Learned estimates of DFT results for possibly hypothetical materials.

Hg0.375Zn0.625S/AlAs0.875Sb0.125 on AlAs0.1875Sb0.8125(001)
functional: ML-HSE06 + spin-orbit coupling
remark: this method failed a lab check
band offset CBM(AlAs0.875Sb0.125) − CBM(Hg0.375Zn0.625S): 0.8 eV

Ca3Ge (Pnma)
functional: ML-DFT (r2SCAN)
heat of formation: -0.5 eV/atom

amorphous Hf49Zr31Al10Nb10 oxide
functional: ML-r2SCAN with HSE06's shift
remark: a learned potential made the glass; this method failed a lab check
estimated Eg (Tauc): 4.6 eV

Rb2Ba2Li5F11 (P6_3mc), T/K = 300
functional: ML-DFT (r2SCAN)
isotopically pure lattice thermal conductivity: 1.0 W/m-K

amorphous Sb60Ge31S9
functional: ML-r2SCAN with HSE06's shift
remark: a learned potential made the glass; this method failed a lab check
estimated Eg (Tauc): 0.3 eV

amorphous S92H8 (ρ = 2.822 g/cm³)
functional: ML-r2SCAN+rVV10
remark: a learned potential made the glass
Young modulus: 48 GPa

amorphous Hf71Al23Ti6 oxide
functional: ML-r2SCAN+rVV10
remark: a learned potential made the glass
Young modulus: 151 GPa

RbAgBr2 (Pm)
functional: ML-r2SCAN+rVV10
effective mass (holes): 1.3 m_0